Estimates, from a fitted model

# ML-estimated band gap [electronvolts]; ML-estimated thermal conductivity [W/(m K)]; ML-estimated Debye characteristic temperature [K]
Li6AsS5Cl is 2.9 1.66 337
Co$_{6}$VPS$_{8}$ is 0.14 3.03 421
SrCe₀.₁₅La₅.₈₅OsI₁₂ is 0.72 0.50 124
BiSCl$_{0.7}$I$_{0.3}$ is 1.7 0.75 154
BeTe$_{0.98}$O$_{0.02}$ (F-43m) is 2.6 31.4 333
Ga(BrO$_{3}$)$_{3}$ is 4.8 1.94 262
Co$_{0.9}$Fe$_{0.1}$P$_{3}$Si$_{3}$ is 1.4 10.1 622
Ba$_{3}$Sn$_{1.57}$Bi$_{1.43}$Se$_{8}$ is 1.4 0.469 189
Tl$_{1.75}$Cs$_{0.25}$SnCl$_{6}$ (Fm-3m) is 3.9 0.58 138
CrGe$_{3}$BiSe$_{6}$S$_{3}$ is 1.2 0.89 203
BaTiAgSe₃ is 0.71 0.440 204
Rb$_{2}$Hg$_{3}$I$_{8}$ is 2.5 0.290 91.4
Zn0.95Cu0.05O (P63mc) is 3.2 17.7 416
In0.8Al0.2N is 1.6 22.6 438
MgP$_{3.92}$Ge$_{0.08}$ is 1.4 4.02 436
Ag₂HgSnTe₄ is 0.33 0.80 148
Rb$_{2}$Gd$_{2}$Sb$_{2}$S$_{9}$ is 2.1 0.88 205
In4SbAs3 is 0.20 8.0 233
Rb2FeGe3Se8 is 1.8 0.75 171
Fe$_{0.15}$Sb$_{0.15}$Bi$_{1.85}$Se$_{3}$ is 0.54 0.64 166
KCe0.01Dy0.99S2O8 is 7.5 2.39 353
Ba$_{2}$PrSbO$_{5}$ is 3.2 1.23 282
Rb$_{2}$ZnSi$_{3}$Te$_{8}$ is 1.7 0.71 146
Ba$_{1.96}$Sr$_{0.04}$InTaO$_{6}$ is 4.2 4.12 437